Surrogate-model predictions

surrogate HSE06 run on bixbyite In2O3, first-neighbour pair formed by Mn at an interstitial site and the C_In substitutional defect finished: pair binding energy at total charge +5 = 0.54 eV
ML-estimated HSE06 run on Al2O3 (R-3c), vacancy-mediated cadmium diffusion, corundum, on Al's site, paired with a vacancy of Al, charge -4 finished: activation energy for migration = 2.42 eV
ML-estimated HSE06 run on HfO2 (Pca21), complex of a W_Hf substitution and a Cr interstitial finished: binding energy, neutral complex from neutral partners = 0.77 eV
ML-predicted HSE06 run on 4H-SiC, interstitial C next to interstitial Fe (remark: shallow levels aren't counted) finished: 0/-1 ionization level above the VBM = 2.57 eV
ML-estimated HSE06 run on hafnon, HfSiO4, In atom occupying a Hf site next to Lu on the Si site (remark: shallow levels aren't counted) finished: transition level for 0/-1 relative to the VBM = 1.01 eV
ML-estimated HSE06 run on α-quartz SiO2, Sc_Si-C_i pair finished: fixed-charge binding energy for Sc_Si(-1) + C_i(+2) → Sc_Si–C_i(+1) = 3.22 eV
surrogate HSE06 run on diamond cubic Si (Fd-3m), In_Si substitutional defect adjacent to the Pd-on-Si substitution (remark: shallow levels aren't counted) finished: 0/-1 thermodynamic level below the CBM = 0.38 eV
ML-predicted HSE06 run on zinc-blende AlAs, Sc atom occupying an Al site next to interstitial Cl (remark: shallow levels aren't counted) finished: transition level above valence band (+1/-1) = 1.21 eV